These calculated values have been blurred a little, so none is exact

monoclinic hafnium oxide, Lu-Al pair (Lu_Hf–Al_Hf)
functional: approximate DFT-HSE06
remark: the host may rearrange around Al_Hf–Lu_Hf(0)
(2-/0) transition level above the valence band: 1.13 eV

monoclinic gallium oxide, Li-Ca pair (Li_Ga–Ca_Ga)
functional: approximate DFT-HSE06
complex binding energy for Ca_Ga^- + Li_Ga^+ -> (Ca_Ga–Li_Ga)^0 (energy cost of separating the pair): 1.5 eV

4H-silicon carbide, vacancy-B pair (V_Si–B_C)
functional: approximate DFT-HSE06
remark: B_C–v_Si(-1) can rearrange into a lower defect; B_C–v_Si(-2) can rearrange into a lower defect; B_C–v_Si can rearrange into a lower defect
(2-/-) double acceptor level above the valence band: 2.31 eV

monoclinic ZrO2 (P21/c), C on O's site next to Ta on Zr's site
functional: approximate DFT-HSE06
remark: at or just beyond a band edge in HSE06
(2-/-) double acceptor level above the valence band: 5.08 eV

α-alumina, C atom occupying an O lattice site
functional: approximate DFT-HSE06
(0/2+) transition level above the valence band: 2.86 eV

HfZrO4 (Pc), W on Hf's site next to a vacancy of Zr, an ordered alloy
functional: approximate DFT-HSE06
remark: a level of W_Hf–v_Zr may be missing
(4-/3-) transition level above the valence band: 4.71 eV